Q: What does ML-DFT (r2SCAN) give for a (001) slab of GdBi2O4Cl (space group P4/mmm) (from the bulk band edges)?
A: The VBM depth below vacuum is 7.02 eV.

Q: What does ML-r2SCAN+rVV10 give for MgF2 (101) on a Ta3N5 (110) substrate (remark: this method failed a lab check)?
A: The W_sep is 0.91 J/m2.